{"compound": "amorphous Si14Ga3Te79Se4", "method": "ML-r²SCAN+D3", "remark": "a learned potential made the glass", "estimated E_gap (excl. tail states) [eV]": 1.05}
{"compound": "amorphous As₃₇S₇Se₃₇Si₁₉", "method": "ML-HSE", "remark": "a learned potential made the glass", "estimated E_gap (excl. tail states) [eV]": 2.35}
{"compound": "amorphous Mg48Si40La12 oxide", "method": "ML-r²SCAN", "remark": "a learned potential made the glass", "estimated band gap including tail states [eV]": 4.29}
{"compound": "amorphous Mg48Al23Ta21Si8 oxide", "method": "ML-r²SCAN", "remark": "a learned potential made the glass", "estimated band gap including tail states [eV]": 4.04}
{"compound": "amorphous Si₀.₅₆Sr₀.₃₅Al₀.₀₉OxNy (N/(N+O) = 0.21)", "method": "ML-HSE", "remark": "a learned potential made the glass", "estimated band gap including tail states [eV]": 4.33}
{"compound": "amorphous Mg52Si48 oxynitride with 38% N", "method": "ML-HSE", "remark": "a learned potential made the glass", "estimated band gap including tail states [eV]": 4.01}
{"compound": "amorphous Ga₁₀Ge₉S₄₁Se₄₀", "method": "ML-HSE", "remark": "a learned potential made the glass", "estimated E_gap (excl. tail states) [eV]": 2.24}
{"compound": "amorphous Si49Mg45Ti6 oxide", "method": "ML-HSE", "remark": "a learned potential made the glass", "estimated band gap including tail states [eV]": 4.65}
{"compound": "amorphous Sb₁₄Te₈₆", "method": "ML-r²SCAN+D3", "remark": "a learned potential made the glass", "estimated E_gap (excl. tail states) [eV]": 0.85}
{"compound": "amorphous Sb20As15Ge21Te29Se15", "method": "ML-r²SCAN+D3", "remark": "a learned potential made the glass", "estimated E_gap (excl. tail states) [eV]": 1.08}
{"compound": "amorphous Si57La43 oxynitride with 26% N", "method": "ML-r²SCAN", "remark": "a learned potential made the glass", "estimated band gap including tail states [eV]": 3.37}
{"compound": "amorphous Se80La20 oxide", "method": "ML-r²SCAN", "remark": "a learned potential made the glass", "estimated band gap including tail states [eV]": 3.22}
{"compound": "amorphous Sb81Y19 oxynitride with 38% N", "method": "ML-r²SCAN", "remark": "a learned potential made the glass", "estimated band gap including tail states [eV]": 2.06}
{"compound": "amorphous Ge₂₃Se₁₂Te₆₅", "method": "ML-HSE", "remark": "a learned potential made the glass", "estimated E_gap (excl. tail states) [eV]": 1.37}
{"compound": "amorphous Si₀.₇₆Mg₀.₂₄OxNy (N/(N+O) = 0.1)", "method": "ML-r²SCAN", "remark": "a learned potential made the glass", "estimated band gap including tail states [eV]": 3.86}
{"compound": "amorphous Si₀.₇Al₀.₂₂Ta₀.₀₄Sc₀.₀₄OxNy (N/(N+O) = 0.06)", "method": "ML-HSE", "remark": "a learned potential made the glass", "estimated band gap including tail states [eV]": 4.94}
{"compound": "amorphous Mg₀.₆₉Si₀.₃₁OxNy (N/(N+O) = 0.2)", "method": "ML-HSE", "remark": "a learned potential made the glass", "estimated band gap including tail states [eV]": 3.95}
{"compound": "amorphous As₂₂Ge₁₂S₅₃Si₁₃", "method": "ML-HSE", "remark": "a learned potential made the glass", "estimated E_gap (excl. tail states) [eV]": 2.67}
{"compound": "amorphous Sc45Sb42Sr13 oxide", "method": "ML-HSE", "remark": "a learned potential made the glass", "estimated band gap including tail states [eV]": 4.31}
{"compound": "amorphous Si₀.₅La₀.₃Sc₀.₂OxNy (N/(N+O) = 0.21)", "method": "ML-r²SCAN", "remark": "a learned potential made the glass", "estimated band gap including tail states [eV]": 3.40}
{"compound": "amorphous Ga25Sb13S62", "method": "ML-HSE", "remark": "a learned potential made the glass", "estimated E_gap (excl. tail states) [eV]": 2.55}
{"compound": "amorphous Si₀.₉₇La₀.₀₃OxNy (N/(N+O) = 0.28)", "method": "ML-HSE", "remark": "a learned potential made the glass", "estimated band gap including tail states [eV]": 4.58}
{"compound": "amorphous As₁₄Ge₁₇Se₁₂Te₅₇", "method": "ML-HSE", "remark": "a learned potential made the glass", "estimated E_gap (excl. tail states) [eV]": 1.42}
{"compound": "amorphous As₁₃Ga₉S₂₁Se₅₇", "method": "ML-r²SCAN+D3", "remark": "a learned potential made the glass", "estimated E_gap (excl. tail states) [eV]": 1.48}